Neural-network predictions for materials that may not exist (not simulated directly)

ML-r2SCAN gives Ca/Zr site exchange in Ca₇Zr(AlO₃)₆ (No. 6) (charge: 0) an antisite pair formation energy (nearby sites) of 1.4 eV. ML-r2SCANh gives sodium tetrathiotantalate (No. 114) a formation energy from the elements of -1.3 eV/atom. ML-r2SCAN with HSE06 band edges predicts that the boron interstitial (Bᵢ) in barium difluoride (No. 225) (in the growth that favours it most) (remark: further charges may be stable) has a formation energy ΔEf with the Fermi level at the center of the bandgap of 2.0 eV. ML-HSE06 gives La₃Gd₂Ta₂Si₃O₁₇ (No. 2) a hole mass of 6 m_e.